Surrogate-model predictions

1. ferroelectric orthorhombic HfO2, W at a Hf site beside Li on the Hf site: ML-HSE06 Fermi-level-dependent binding energy at the conduction band's bottom -1.94 eV
2. HfZrO4 in Pc, substitutional Sr on the Zr sublattice next to W on the Hf site, an ordered alloy: ML-estimated HSE06 complex binding energy, Sr_Zr(-2) + W_Hf(+1) → Sr_Zr–W_Hf(-1) 0.64 eV
3. zinc-blende GaAs, complex of calcium at a gallium site and strontium replacing a gallium atom: estimated HSE06 complex binding energy for total charge -2 -0.29 eV
4. wurtzite ZnO in P63mc, complex of Y replacing a Zn atom and a Ni atom at an interstitial site: ML-HSE06 energy lowering upon pairing, Y_Zn(+1) + Ni_i(+2) → Y_Zn–Ni_i(+3) -1.07 eV
5. low quartz (SiO2), Zn replacing a Si atom beside a C atom occupying a Si site: ML-estimated HSE06 fixed-charge binding energy for C_Si(0) + Zn_Si(-2) → C_Si–Zn_Si(-2) 0.67 eV
6. wurtzite AlN in P63mc, La on Al's site next to Sb on Al's site: estimated HSE06 binding energy associated with La_Al(0) + Sb_Al(-1) → La_Al–Sb_Al(-1) 0.45 eV
7. C in Fd-3m, complex of oxygen substituting for carbon and an extra, interstitial lithium atom: surrogate HSE06 E_B (neutral) 4.55 eV
8. alpha-CaF2, P at a site normally held by F adjacent to interstitial N: ML-predicted HSE06 binding energy of the +7 complex -0.77 eV
9. orthorhombic Si2N2O, Cu at a site normally held by Si immediately neighbouring the Li interstitial: surrogate HSE06 binding energy (positive if they attract) (Fermi level at mid-gap) 2.71 eV
10. zinc-blende GaP, Be at a site normally held by Ga as a nearest neighbour of Te at a site normally held by P: ML-HSE06 binding energy of the 0 complex 0.7 eV
11. 2H-MoS2, N_S substitutional defect directly beside Lu on the Mo sublattice: surrogate HSE06 binding energy at E_F = mid-gap -0.04 eV
12. SiGe, ordered as zinc blende (the real alloy is random), As substituting for Si adjacent to Zn at a site normally held by Ge: ML-estimated HSE06 binding energy of the neutral pair 2.12 eV
13. InGaZnO4 in P2/m, nearest-neighbor pair of K replacing a Ga atom and Ga at a Zn site, an ordered alloy: ML-predicted HSE06 binding energy with the Fermi level at mid-gap 0.82 eV
14. zinc-blende ZnS, B atom occupying a Zn site paired with a V_Zn vacancy: ML-HSE06 binding energy when E_F lies at mid-gap 1.15 eV
15. β-Ga2O3, interstitial O with P occupying one O site as its nearest neighbour: estimated HSE06 binding energy associated with P_O(-1) + O_i(-2) → P_O–O_i(-3) -0.15 eV
16. wurtzite BeO in P63mc, Te_O substitution beside lithium on the beryllium site: estimated HSE06 energy lowering upon pairing, Li_Be(0) + Te_O(+2) → Li_Be–Te_O(+2) 3.22 eV